1. Pd(111)/Ir$_{3}$Si(001) interface, coincidence cell 2: ML-r2SCAN+rVV10 (remark: this method failed a lab check) work of separation per unit area 4.79 J m-2